Surrogate-model predictions

rock-salt TbAs(100)/pyrite-type RuSe<sub>2</sub>(100) by surrogate r2SCAN+rVV10 (remark: this method failed a lab check: work of separation) → ideal work of separation (W<sub>sep</sub>) 1.17 J/m2
Im-3m Nb(110) on Fm-3m Li3Sb(111) by surrogate r2SCAN+rVV10 (remark: this method failed a lab check: work of separation) → ideal work of separation (W<sub>sep</sub>) 1.25 J/m2
P-6m2 TaN(10-10) on Fm-3m CdO(100) by surrogate r2SCAN+rVV10 (remark: this method failed a lab check: work of separation) → ideal work of separation (W<sub>sep</sub>) 1.3 J/m2
P63/m Nb3Se4(10-10) on Pm-3m BaSnO3(110) by surrogate r2SCAN+rVV10 (remark: this method failed a lab check: work of separation) → ideal work of separation (W<sub>sep</sub>) 1.57 J/m2
bcc Cs(110)/trigonal ZrTe<sub>2</sub>(0001) by surrogate r2SCAN+rVV10 → ideal work of separation (W<sub>sep</sub>) 0.85 J/m2
cubic RhSi(110)/cubic Sc<sub>3</sub>InN(110) by surrogate r2SCAN+rVV10 → ideal work of separation (W<sub>sep</sub>) 3.06 J/m2
hexagonal Zr<sub>5</sub>Si<sub>3</sub>(10-10)/fcc Pt(110) by surrogate r2SCAN+rVV10 → ideal work of separation (W<sub>sep</sub>) 5.9 J/m2
CsCl-type TmTl(111)/trigonal MgO<sub>2</sub>H<sub>2</sub>(0001) by surrogate r2SCAN+rVV10 (remark: this method failed a lab check: work of separation) → ideal work of separation (W<sub>sep</sub>) 1.02 J/m2
cubic ScPt(111)/cubic GaAs(111)B by surrogate r2SCAN+rVV10 (remark: this method failed a lab check: work of separation) → ideal work of separation (W<sub>sep</sub>) 2.24 J/m2
P42/mnm MoO2(101) on Pm-3m YZn(111) by surrogate r2SCAN+rVV10 → ideal work of separation (W<sub>sep</sub>) 3.01 J/m2
WC-type MoP(10-10)/TaN(11-20) [P-62m] by surrogate r2SCAN+rVV10 → ideal work of separation (W<sub>sep</sub>) 1.29 J/m2
Fm-3m ScSb(100) on P63/mmc Tm(0001) by surrogate r2SCAN+rVV10 → ideal work of separation (W<sub>sep</sub>) 2.12 J/m2
P4/nmm LaCuOS(001) on Pnma NdScO3(101) by surrogate r2SCAN+rVV10 → ideal work of separation (W<sub>sep</sub>) 1.39 J/m2
L10 NbIr(110)/C15 YPt<sub>2</sub>(110) by surrogate r2SCAN+rVV10 → ideal work of separation (W<sub>sep</sub>) 4.04 J/m2
tetragonal Sn(110)/tetragonal Ta<sub>5</sub>Si<sub>3</sub>(110) by surrogate r2SCAN+rVV10 → ideal work of separation (W<sub>sep</sub>) 2.92 J/m2
P42/mnm NiF2(100) on P4/nmm PrOI(001) by surrogate r2SCAN+rVV10 → ideal work of separation (W<sub>sep</sub>) 0.23 J/m2
cubic FeCo(110)/hexagonal InGaO<sub>3</sub>(0001) by surrogate r2SCAN+rVV10 (remark: this method failed a lab check: work of separation) → ideal work of separation (W<sub>sep</sub>) 2.19 J/m2
hexagonal Mg(10-10)/monoclinic Nb<sub>2</sub>Se(100) by surrogate r2SCAN+rVV10 → ideal work of separation (W<sub>sep</sub>) 1.5 J/m2
AlB2-type ThNi<sub>2</sub>(10-10)/tetragonal YSi<sub>2</sub>(103) by surrogate r2SCAN+rVV10 → ideal work of separation (W<sub>sep</sub>) 3.48 J/m2
orthorhombic MgGeN<sub>2</sub>(010)/orthorhombic antiperovskite Ba<sub>3</sub>GeO(010) by surrogate r2SCAN+rVV10 → ideal work of separation (W<sub>sep</sub>) 1.11 J/m2
CsCl-type YbIn(110)/trigonal BaSb<sub>2</sub>O<sub>6</sub>(10-12) by surrogate r2SCAN+rVV10 (remark: this method failed a lab check: work of separation) → ideal work of separation (W<sub>sep</sub>) 2.72 J/m2
tetragonal TiAlN<sub>2</sub>(110) [rock salt (100)]/cubic GaSb(100) by surrogate r2SCAN+rVV10 (remark: this method failed a lab check: work of separation) → ideal work of separation (W<sub>sep</sub>) 1.38 J/m2
Pnma HfSi(210) on Pm-3m HoTl(100) by surrogate r2SCAN+rVV10 → ideal work of separation (W<sub>sep</sub>) 2.68 J/m2
C2/m CoGe(001) on Fm-3m Ir2P(100) by surrogate r2SCAN+rVV10 → ideal work of separation (W<sub>sep</sub>) 4.41 J/m2